Estimates, from a fitted model

For each compound: ML-estimated Debye temperature Θ_D [K]; ML-estimated hardness [GPa]; ML-estimated thermal conductivity [W/mK]; ML-estimated formation enthalpy [eV/atom]
La<sub>0.743</sub>Fe<sub>3.12</sub>Co<sub>0.88</sub>Sb<sub>12</sub> 298, 4.5, 1.49, -0.20
V<sub>0.02</sub>Nb<sub>0.98</sub> 270, 1.0, 41.1, -0.03
AgF<sub>7</sub>SbTl 178, 1.3, 0.61, -2.1
As<sub>2</sub>NiSb<sub>2</sub> 261, 4.5, 19.6, -0.18
Ca0.8751Yb0.0559Mg2.061Al0.008 348, 2.0, 39.3, -0.12
Co<sub>3</sub>PRh<sub>2</sub> 369, 5.5, 10.7, -0.30
ScAlSi (P6/mmm) 562, 5.4, 32.9, -0.62
Ti<sub>0.5964</sub>Ni<sub>0.2556</sub>Nb<sub>0.232</sub>Al<sub>0.916</sub> 495, 7.7, 14.8, -0.51
Bi<sub>1.49</sub>Pb<sub>0.51</sub>Pd 161, 2.2, 16.6, -0.24
Be<sub>13</sub>Ru 947, 12, 44.9, -0.13
ordered ZnSi<sub>0.5</sub>Ge<sub>0.5</sub>As<sub>2</sub> 335, 7.7, 7.5, -0.23
FeNbNi<sub>2</sub> 399, 5.3, 26.4, -0.21
SrC0.0576Co1.8624Mo2 258, 4.7, 11.1, 0.07
RhSi<sub>3</sub>Y 401, 6.0, 19.9, -0.80
Mo<sub>3</sub>Sb<sub>6.3</sub>Te<sub>0.7</sub> 283, 4.7, 3.66, -0.14
GaLu<sub>2</sub>N 324, 6.2, 21.6, -1.3